Surrogate-model predictions for known or invented materials (not calculations)

[ML-HSE06 + spin-orbit coupling] In0.0625Al0.25Ga0.6875As/Ge on GaAs(001) (remark: this method failed a lab check): valence-band offset (In₀.₀₆₂₅Al₀.₂₅Ga₀.₆₈₇₅As minus Ge) = -0.70 eV
[ML-HSE06 + spin-orbit coupling] In0.5Ga0.5P0.875Sb0.125/Zn0.125Cd0.875S0.25Se0.75 on Zn0.25Mg0.75Se(110) (remark: this method failed a lab check): valence-band offset (In₀.₅Ga₀.₅P₀.₈₇₅Sb₀.₁₂₅ minus Zn₀.₁₂₅Cd₀.₈₇₅S₀.₂₅Se₀.₇₅) = 0.77 eV